According to ML-r2SCAN, from the Fermi surface, CoNiCuGe (space group F-43m) has a mean plasma energy ħω_p of 5.25 eV.
According to ML-DFT-r2SCAN, NiCuAl2 (space group Fm-3m) has an elastic shear modulus of 71 GPa.
According to ML-DFT-HSE06, a-Si0.54Al0.24Ti0.22OxNy (N/(N+O) = 0.23) (remark: a learned potential made the glass) has a predicted band gap (tail states included) of 3.26 eV.
At the ML-DFT-r2SCAN level, Sn/Cd2SeTe (001) shows an interfacial energy of 0.33 J m-2.
According to ML-r2SCAN+rVV10, Sn2Ti3S8 (space group C2/m) has a valence-band hole effective mass of 0.40 mₑ.
According to ML-HSE06+SOC, the GaAs1−xPx (x = 0.5)–In0.25Ga0.75P0.125Sb0.875 heterointerface on a (001) In0.25Ga0.75As substrate (remark: this method failed a lab check) has an Ec(In0.25Ga0.75P0.125Sb0.875) - Ec(GaAs0.5P0.5) of 0.03 eV.
According to an ML model of a learned potential, a-Ga0.63Sr0.37O1.315 has a volumetric mass density of 4.25 g cm⁻³.
According to ML-r2SCAN+rVV10 with HSE06 band edges, a vacant tungsten site in WSe2 (space group P6_3/mmc) (remark: further charges may be stable) has a (0/−) thermodynamic transition level above the valence band edge of 0.51 eV.
According to ML-DFT-HSE06, Na5BiO6 (space group C2/m) has a high-frequency dielectric constant ε∞ of 3.13.
According to ML-r2SCAN with HSE06 band edges, As on Ga's site in Ga3YAs4 (space group P-43m) (in the growth that favours it most) (remark: further charges may be stable) has a formation energy with the Fermi level at midgap of 1.23 eV.
According to ML-DFT-r2SCAN, AgSc8Zr9N18 (space group I4/m) has a ΔEf of -1.93 eV atom⁻¹.
According to ML-r2SCAN with HSE06 band edges, a phosphorus-on-selenium substitution in Ga3W2Se7 (space group P-6) (remark: further charges may be stable) has a (+/0) thermodynamic transition level above the valence band edge of 0.06 eV.